Formula	Functional	Remark	φBn [eV]
MoSi2(110) deposited on CsAgO(110)	ML-r2SCAN+rVV10 with HSE06 band edges	this method failed a lab check	0.78
TaRu(110) deposited on cubic CdSe(110)	ML-r2SCAN+rVV10 with HSE06 band edges	this method failed a lab check	-0.42
Ti3AlC2(0001) deposited on BaO(100)	ML-r2SCAN+rVV10 with HSE06 band edges	this method failed a lab check	0.08
tetragonal MoO2(101) deposited on KLuS2(10-11)	ML-r2SCAN+rVV10 with HSE06 band edges	this method failed a lab check	1.17